Learned estimates of DFT results for materials that may not exist (not simulated directly):

When a neutral vacant cadmium site in orthorhombic Cd<sub>4</sub>TeS<sub>3</sub> in Pmn2<sub>1</sub> (Cd-rich growth conditions) is calculated with ML-r2SCAN+rVV10, the formation energy is 3.5 eV.
We ran ML-r2SCAN+rVV10 on a neutral vacant selenium site in orthorhombic Ge<sub>2</sub>SeTe in Pmc2<sub>1</sub> (Se-rich growth conditions) and found that its formation energy is 2.0 eV.
When a neutral vacant magnesium site in cubic MgCd<sub>7</sub>Se<sub>8</sub> in F-43m (Mg-rich growth conditions) is calculated with ML-r²SCAN, the formation energy is 5.3 eV.
We ran ML-r²SCAN on a neutral vacant molybdenum site in orthorhombic Mo<sub>2</sub>N (dimolybdenum nitride) in Pbcn (Mo-rich growth conditions) and found that its formation energy is 1.4 eV.